{"formula": "I4/mcm Ta5Si3(101) with a P2_1/c La2SiO5(010) overlayer", "xc": "ML-r²SCAN+rVV10", "remark": "this method failed a lab check", "work of separation [J/m²]": 1.70}
{"formula": "P2_1/c LaTaO4(100) with a P6/mmm YSi2(10-11) overlayer", "xc": "ML-r²SCAN+rVV10", "remark": "this method failed a lab check", "work of separation [J/m²]": 0.92}